cubic MgPdTcSi in No. 216 by ML-r2SCAN => plasma frequency 5.04 eV